| crystal | space group | case | theory | result |
|---|---|---|---|---|
| magnesium platinum silicide (MgPtSi) | Pnma | (210) surface | ML-RPBE | DFT-RPBE adsorption energy E_ads of H -0.20 eV |
| YPtSi2 | Immm | (011) surface | ML-RPBE | COOH adsorption energy using the revised PBE functional of Hammer, Hansen and Nørskov -1.29 eV |
| titanium niobium carbide (Ti5NbC4) | C2/m | (131) surface | ML-RPBE | OH adsorption energy using the revised PBE functional of Hammer, Hansen and Nørskov -1.95 eV |
| Mg7Zr2ScP2Ir4 | I-42m | (103) surface | ML-r²SCAN | r2SCAN-calculated hydrogen adsorption energy ΔE_H -0.91 eV |
| BaZr(BO3)2 (barium zirconium borate) | R-3 | (0001) surface | an ML model of the study of adsorption in HSE06 (starting from r²SCAN's structures) | ΔE_ads(OH) at the HSE06 level 2.57 eV |
| TiY3Ge4 | Cmmm | (201) surface | ML-r²SCAN | ΔE_H2O* (r2SCAN) -0.83 eV |
| AgBiS2 (silver bismuth sulfide) | Fd-3m | (100) surface | ML-r²SCAN | ΔE_OH* (r2SCAN) 0.98 eV |
| Al2O3 | P3121 | (0001) surface | an ML model of the study of adsorption in HSE06 (starting from r²SCAN's structures) | ΔE_ads(NH3) at the HSE06 level -1.45 eV |
| DyCoSi | P4/nmm | (001) surface | ML-r²SCAN | r2SCAN-calculated oxygen adsorption energy ΔE_O -1.90 eV |
| lanthanum manganese aluminum germanide (La7MnAl7Ge) | I4/mmm | (112) surface | ML-RPBE | DFT-RPBE adsorption energy E_ads of H -0.66 eV |
| Ta6Ni8Be15 intermetallic | Fm-3m | (211) surface | an ML model of the study of adsorption in HSE06 (starting from r²SCAN+rVV10's structures) | adsorption energy E_ads of H at the HSE06 level -1.31 eV |
| Ba4Co3Ga16 intermetallic | P4/mmm | (001) surface | ML-RPBE | DFT-RPBE adsorption energy E_ads of O -0.87 eV |
| WFeSi | Pnma | (210) surface | an ML model of the study of adsorption in HSE06 (starting from r²SCAN's structures) | ΔE_ads(NH3) at the HSE06 level -1.30 eV |
| lanthanum thorium carbide (LaThC) | P4/nmm | (110) surface | ML-BEEF-vdW, on RPBE's structures | BEEF-vdW adsorption energy of CO -2.31 eV |
| NpAs2 (neptunium diarsenide) | P4/nmm | (100) surface | ML-r²SCAN | r2SCAN-calculated nitrogen adsorption energy ΔE_N -0.31 eV |
| BaPd2Ge6Au4 | Immm | (001) surface | ML-RPBE | CO adsorption energy using the revised PBE functional of Hammer, Hansen and Nørskov -0.26 eV |
| TaNi3 intermetallic | P63/mmc | (0001) surface | ML-BEEF-vdW, on RPBE's structures | H adsorption energy (BEEF-vdW) -0.65 eV |
| Ti2Hf5Ge | P-4m2 | (001) surface | ML-r²SCAN | ΔE_OH* (r2SCAN) -2.53 eV |
| ScNi5Mo2 intermetallic | P4/mmm | (112) surface | an ML model of the study of adsorption in HSE06+D4 (starting from r²SCAN's structures) | hydrogen adsorption energy E_ads at the HSE06-D4 level -1.08 eV |
| ScRhZn intermetallic | Pnma | (210) surface | ML-r²SCAN | r2SCAN-calculated hydrogen adsorption energy ΔE_H -0.57 eV |
| Ta6Co8Si15 | Fm-3m | (100) surface | ML-RPBE | DFT-RPBE adsorption energy E_ads of H -0.71 eV |
| Cr5NiIr6 intermetallic | Immm | (001) surface | an ML model of the study of adsorption in HSE06+D4 (starting from r²SCAN's structures) | energy of adsorption of CO from the D4-corrected HSE06 hybrid functional -2.51 eV |
| Nb2CuBi | C2/m | (110) surface | ML-r²SCAN | r2SCAN-calculated hydrogen adsorption energy ΔE_H -0.75 eV |
| YAg intermetallic | R-3m | (0001) surface | an ML model of the study of adsorption in HSE06+D4 (starting from r²SCAN's structures) | energy of adsorption of CO from the D4-corrected HSE06 hybrid functional -2.31 eV |